ML-r2SCAN meta-GGA predicts that La2Rh2Zn15 [R-3m] has a second-order elastic constant C13 of 59 GPa.